# Learned estimates of DFT results for possibly hypothetical materials (not simulated directly)

tetragonal HP4F13 in I-4, #82 was studied in ML-r2SCAN, where its ionic dielectric constant equals 2.6.